Estimates, from a fitted model

For each compound: ML-estimated bulk modulus B [GPa]; ML-estimated energy of formation [eV atom⁻¹]; ML-estimated melting point [K]
GeCl2 [P2_12_12_1] 16 -0.92 397
SnNiCa 68 -0.51 1285
CoNiIn5 90 -0.13 874
SnTa2Se3 80 -0.79 1634
Nb3Fe24Ni2P13 200 -0.56 1512
Ge2Te4Rh 39 -0.30 907
Hg2ZnS3 63 -0.48 1208
Au2Hf 170 -0.60 2014